Learned estimates of DFT results for possibly hypothetical materials:

manganese cobalt silicide MnCo₃Si₂ [Cmmm], (001)-oriented surface / ML-r2SCAN / surface energy γ 2.25 J/m²
barium bismuth scandium oxide Ba₂BiScO₆ [P2₁/c] / ML-r2SCAN / optical dielectric constant 4.70
Sc₃CoC₄/GaSb(110) Schottky junction / ML-r2SCAN with HSE06 band edges (remark: this method failed a lab check) / n-type Schottky barrier 0.28 eV
Ag-Zr-Bi compound Ag₂ZrBi₃ [C2/m], (010)-oriented surface / ML-PBEsol / work function φ 4.23 eV
hafnium tin nitride HfSnN₂ [R3̄m] / ML-HSE06 (remark: without LO-TO splitting) / highest phonon wavenumber at q = 0 (without LO–TO splitting) 601 1/cm
Sr-Ag-Ga-Al compound SrAgGa₂Al [I4̄m2], (114)-oriented surface / ML-r2SCAN+rVV10 / work function φ 3.79 eV
gadolinium gallium oxide Gd₃GaO₆ [Pccm], for T = 300 K / ML-r2SCAN+U / phonon thermal conductivity of the isotopically pure crystal 4.7 W m⁻¹ K⁻¹
Y-Au-Zn compound YAu₈Zn₂ [C2/m] / ML-r2SCAN / estimated E_gap 0.00 eV
Ge0.9375Sn0.0625/Si0.375Ge0.625 on Ge(110) / ML-HSE06+SOC (remark: this method failed a lab check) / barrier height for electrons going from Ge₀.₉₃₇₅Sn₀.₀₆₂₅ to Si₀.₃₇₅Ge₀.₆₂₅ 0.02 eV
In(101) on top of ilmenite-type ZnTiO₃(0001) / ML-r2SCAN+rVV10 (remark: this method failed a lab check) / W_sep 0.82 J/m²
Ta3WMo [C2/m], (10-1) surface / ML-r2SCAN / work function φ 4.07 eV
V₃Rh/BP(001) Schottky junction / ML-r2SCAN / interface energy E_int 1.33 J/m²
PtCoO2 on AlP(001) / ML-r2SCAN / interface energy E_int -3.52 J/m²
Ni₄B₃/GaP(110) Schottky junction / ML-r2SCAN with HSE06 band edges (remark: this method failed a lab check) / n-type Schottky barrier 1.17 eV
Ge₂₀Te₆₇Se₁₃ glass / ML-r2SCAN+rVV10 (remark: a learned potential made the glass) / ΔE_form 0.04 eV atom⁻¹
La2ZrTe4Se [Pnma] / ML-r2SCAN+rVV10 / formation enthalpy -1.67 eV atom⁻¹